compound  method  remark  result
GaAs/In₀.₃₇₅Al₀.₄₃₇₅Ga₀.₁₈₇₅P heterojunction (substrate: GaAs₀.₉₃₇₅Sb₀.₀₆₂₅(001))  ML-HSE06 with spin–orbit coupling  this method failed a lab check  conduction band offset ΔEc (positive if lower in GaAs) 0.14 eV
Zn₀.₄₃₇₅Mg₀.₅₆₂₅Se₀.₃₁₂₅Te₀.₆₈₇₅/InₓAl₁₋ₓAs (x = 0.9375) heterojunction (substrate: Zn₀.₇₅Mg₀.₂₅Te(110))  ML-HSE06 with spin–orbit coupling  this method failed a lab check  conduction band offset ΔEc (positive if lower in Zn₀.₄₃₇₅Mg₀.₅₆₂₅Se₀.₃₁₂₅Te₀.₆₈₇₅) -1.38 eV
GaN/In0.25Al0.125Ga0.625N on In0.25Ga0.75N(10−10)  ML-HSE06 with spin–orbit coupling  this method failed a lab check  conduction band offset ΔEc (positive if lower in GaN) -0.33 eV
Si0.21875Ge0.78125/In0.3125Al0.6875P on ZnTe(001)  ML-HSE06 with spin–orbit coupling  this method failed a lab check  conduction band offset ΔEc (positive if lower in Si₀.₂₁₈₇₅Ge₀.₇₈₁₂₅) 0.39 eV
GaN/InₓAl₁₋ₓN (x = 0.1875) heterojunction (substrate: In₀.₁₂₅Ga₀.₈₇₅N(0001))  ML-HSE06 with spin–orbit coupling  this method failed a lab check  conduction band offset ΔEc (positive if lower in GaN) 0.38 eV
In0.75Ga0.25As0.6875P0.3125/Si0.15625Ge0.84375 on InP(001)  ML-HSE06 with spin–orbit coupling  this method failed a lab check  conduction band offset ΔEc (positive if lower in In₀.₇₅Ga₀.₂₅As₀.₆₈₇₅P₀.₃₁₂₅) 0.16 eV
InAs₁₋ₓPₓ (x = 0.125)/AlₓGa₁₋ₓAs (x = 0.4375) heterojunction (substrate: InP(001))  ML-HSE06 with spin–orbit coupling  this method failed a lab check  conduction band offset ΔEc (positive if lower in InAs₀.₈₇₅P₀.₁₂₅) 0.75 eV
InₓAl₁₋ₓSb (x = 0.3125)/ZnTe heterojunction (substrate: CdSe₀.₇₅Te₀.₂₅(110))  ML-HSE06 with spin–orbit coupling  this method failed a lab check  conduction band offset ΔEc (positive if lower in In₀.₃₁₂₅Al₀.₆₈₇₅Sb) -0.04 eV
Al₀.₅Ga₀.₅As₀.₀₆₂₅P₀.₉₃₇₅/InP heterojunction (substrate: In₀.₂₅Al₀.₇₅As(001))  ML-HSE06 with spin–orbit coupling  this method failed a lab check  conduction band offset ΔEc (positive if lower in Al₀.₅Ga₀.₅As₀.₀₆₂₅P₀.₉₃₇₅) -0.08 eV
AlₓGa₁₋ₓAs (x = 0.9375)/Si₁₋ₓGeₓ (x = 0.84375) heterojunction (substrate: Si(001))  ML-HSE06 with spin–orbit coupling  this method failed a lab check  conduction band offset ΔEc (positive if lower in Al₀.₉₃₇₅Ga₀.₀₆₂₅As) 0.19 eV
InₓGa₁₋ₓSb (x = 0.3125)/InₓAl₁₋ₓSb (x = 0.1875) heterojunction (substrate: InP(001))  ML-HSE06 with spin–orbit coupling  this method failed a lab check  conduction band offset ΔEc (positive if lower in In₀.₃₁₂₅Ga₀.₆₈₇₅Sb) 0.13 eV
In₀.₃₇₅Al₀.₃₇₅Ga₀.₂₅As₀.₆₂₅P₀.₃₇₅/GaAs heterojunction (substrate: GaAs₀.₁₈₇₅Sb₀.₈₁₂₅(001))  ML-HSE06 with spin–orbit coupling  this method failed a lab check  conduction band offset ΔEc (positive if lower in In₀.₃₇₅Al₀.₃₇₅Ga₀.₂₅As₀.₆₂₅P₀.₃₇₅) -0.38 eV